LiMnO2 (P63/mmc) was studied in ML-DFT-HSE06, where its ε∞ equals 4.49.
Zn3P4S (Pna2_1) was studied in ML-DFT-r2SCAN, where its ε∞ equals 8.3.
Mg2ZnF6 (P4_2/mnm) was studied in ML-DFT-HSE06, where its ε∞ equals 2.02.
Within ML-DFT-r2SCAN, PrSbO4 (P2_1/c) is found to have a clamped-ion permittivity ε∞ computed with the r2SCAN functional of 4.01.
Within ML-DFT-r2SCAN, Mn2Cr3InSb4Te2Se12 (P2/c) is found to have a clamped-ion permittivity ε∞ computed with the r2SCAN functional of 14.4.
Y8Mg3NiPt4O24 (P2_1) was studied in ML-DFT-r2SCAN, where its ε∞ equals 4.97.
BaLa2MnS5 (I4/mcm) was studied in ML-DFT-HSE06, where its ε∞ equals 6.14.
Within ML-r2SCAN+U and HSE06, CuGeSiO5 (P1) is found to have an ε∞ of 2.88.
Within ML-DFT-HSE06, Ba2SiS4 (P21/m) is found to have an ε∞ of 4.29.
Within ML-DFT-r2SCAN, Ca2Mg2As3 (C2/m) is found to have a clamped-ion permittivity ε∞ computed with the r2SCAN functional of 8.6.
Within ML-DFT-r2SCAN, LiCa2Mg2ScN4 (C2/m) is found to have a clamped-ion permittivity ε∞ computed with the r2SCAN functional of 5.70.
PdHfO4 (P2/c) was studied in ML-DFT-HSE06, where its ε∞ equals 6.79.
Within ML-DFT-r2SCAN, Pd3As2S8 (P-3m1) is found to have a clamped-ion permittivity ε∞ computed with the r2SCAN functional of 6.63.
NiCoCrNbO6 (Pna2_1) was studied in ML-r2SCAN+U and HSE06, where its ε∞ equals 5.09.
Bi3InS6 (P1) was studied in ML-DFT-r2SCAN, where its clamped-ion permittivity ε∞ computed with the r2SCAN functional equals 10.5.
Within ML-DFT-HSE06, KLa(GeO3)2 (C2/c) is found to have an ε∞ of 2.97.
Within ML-DFT-r2SCAN, CsSrTaH4O6 (P1) is found to have an ε∞ of 2.80.
Within ML-DFT-HSE06, α-Mg2GeO4 is found to have an ε∞ of 2.91.
Within ML-r2SCAN and HSE06, MgMnAlO4 (Imma) is found to have an ε∞ of 3.64.
Within ML-DFT-r2SCAN, Gd2Ti3H2Pd2O12 (P4_2/m) is found to have an ε∞ of 6.16.
Within ML-DFT-r2SCAN, GaCrS3 (R3m) is found to have an ε∞ of 7.20.
Within ML-DFT-r2SCAN, RuAl4P4 (P1) is found to have an ε∞ of 12.0.
CuFeP2O7 (P1) was studied in ML-DFT-HSE06, where its ε∞ equals 3.44.
NaNH2 (Fddd) was studied in ML-DFT-HSE06, where its ε∞ equals 2.36.